These calculated values have been blurred a little, so none is exact

zinc-blende ZnS, Ag on Zn's site next to Cl on S's site by approximate HSE06 -> neutral binding energy 3.26 eV
4H-SiC, Cl on the C sublattice paired with an interstitial C atom at nearest-neighbour distance by approximate HSE06 (remark: Cl_C–C_i(0) has rearranged away from the named sites) -> binding energy, neutral complex from neutral partners 4.11 eV
alpha-Al2O3 [R-3c], hafnium substituting for aluminum paired with an aluminum vacancy by approximate HSE06 (remark: the host may rearrange around v_Al(+1); v_Al can rearrange into a lower defect) -> binding energy associated with Hf_Al(+1) + v_Al(+1) → Hf_Al–v_Al(+2) 0.2 eV
Hf0.5Zr0.5O2 in hafnia's polar orthorhombic form, with Hf and Zr in alternate (001) planes, Si in place of one Hf atom next to substitutional Si on the Hf sublattice by approximate HSE06 -> neutral-state association energy 0.88 eV
monoclinic ZrO2 [P21/c], first-neighbour pair formed by one O atom in an interstitial position and Cl occupying one O site by approximate HSE06 (remark: Cl_O–O_i(0) has rearranged away from the named sites) -> neutral-state association energy 3.26 eV
SiGe, ordered as zinc blende (the real alloy is random), Ga_Si-Ga_Si pair by approximate HSE06 -> binding energy (positive if they attract) (Ga_Si(-1) + Ga_Si(-1) + 2 h⁺ → Ga_Si–Ga_Si(0)) -0.09 eV
zinc-blende GaP [F-43m], Zn_Ga substitutional defect directly beside one Zn atom in place of a host Ga atom by approximate HSE06 -> binding energy (positive if they attract) (Fermi level at the valence band's top) 0.06 eV
diamond cubic Si [Fd-3m], Bi_Si-Ni_i pair by approximate HSE06 -> equilibrium binding energy at mid-gap 0.2 eV
quartz (SiO2) [P3221], F on O's site next to N on O's site by approximate HSE06 (remark: F_O–N_O(0) has rearranged away from the named sites) -> energy released by the reaction F_O(+1) + N_O(-1) → F_O–N_O(0) 3.51 eV
monoclinic HfO2, Ti-on-Hf substitution and the Hf vacancy side by side by approximate HSE06 (remark: the host may rearrange around Ti_Hf–v_Hf(-1); Ti_Hf–v_Hf can rearrange into a lower defect; the host may rearrange around v_Hf(-1)) -> binding energy associated with Ti_Hf(0) + v_Hf(-1) → Ti_Hf–v_Hf(-1) 0.55 eV
fluorite CaF2, La_Ca-V_Ca complex by approximate HSE06 -> defect-pair binding energy for La_Ca(+1) + v_Ca(-1) → La_Ca–v_Ca(0) 0.44 eV
zinc-blende GaAs, single O atom replacing As and the Si-on-Ga substitution on neighbouring sites by approximate HSE06 -> binding energy (positive if they attract) (Fermi level at mid-gap) 0.29 eV